# Estimates from a network trained on simulations for known or invented materials (not simulated directly)

1. Mg3 Ru2 Sn4 in No. 146: ML-r²SCAN intraband plasma frequency 2.38 eV
2. Mo3 Pt4 Ta2 in No. 107: ML-r²SCAN intraband plasma frequency 3.95 eV
3. As4 Au10 Ca6 Ni2 Pd3 in No. 12: ML-r²SCAN intraband plasma frequency 3.10 eV
4. Ca3Ce3Zn5Ge3O8 in C2/m: ML-r²SCAN intraband plasma frequency 1.53 eV
5. Al3 Ba6 Bi2 Ga10 Rh3 in No. 6: ML-r²SCAN intraband plasma frequency 2.42 eV
6. Ag5 La1 Mg7 in No. 44: ML-r²SCAN intraband plasma frequency 3.93 eV
7. Al1 U2 in No. 12: ML-r²SCAN, from the Fermi surface mean plasma energy ħω_p 2.88 eV
8. Mo6 Ti1 V2 in No. 162: ML-r²SCAN intraband plasma frequency 5.67 eV
9. In1 P2 V1 Zr4 in No. 187: ML-r²SCAN intraband plasma frequency 2.16 eV
10. Hf6 Mg5 Ni1 in No. 71: ML-r²SCAN intraband plasma frequency 2.58 eV
11. Fe6 Ge6 La3 Sr2 Y1 in No. 35: ML-r²SCAN intraband plasma frequency 1.15 eV
12. N6 Ta1 Ti3 Y2 in No. 12: ML-r²SCAN intraband plasma frequency 4.99 eV
13. Cu9 Ir3 Pd16 Pt3 Rh1 in No. 12: ML-r²SCAN intraband plasma frequency 3.38 eV
14. La6 Pd1 Sc2 in No. 189: ML-r²SCAN intraband plasma frequency 2.13 eV
15. C9 La3 Mo6 Sc1 Tm2 in No. 107: ML-r²SCAN intraband plasma frequency 2.40 eV
16. Ni3Cd in Pm-3m: ML-r²SCAN intraband plasma frequency 5.41 eV
17. Mn1 Ni4 Pt7 in No. 2: ML-r²SCAN intraband plasma frequency 4.10 eV
18. B5 Cr2 Pt9 Ta1 in No. 149: ML-r²SCAN intraband plasma frequency 2.56 eV
19. B12 P1 Ti2 Zr3 in No. 71: ML-r²SCAN intraband plasma frequency 4.78 eV
20. Ag1 Co5 Sn1 in No. 123: ML-r²SCAN intraband plasma frequency 5.27 eV
21. La3AlBr3 in I4132: ML-r²SCAN+rVV10 intraband plasma frequency 1.42 eV
22. Al3 Mn3 V2 in No. 71: ML-r²SCAN intraband plasma frequency 2.82 eV
23. As1 Ge1 S2 Sc4 in No. 10: ML-r²SCAN+rVV10 intraband plasma frequency 3.94 eV
24. Mn3 O14 Ru4 Sr1 in No. 5: ML-r²SCAN intraband plasma frequency 1.15 eV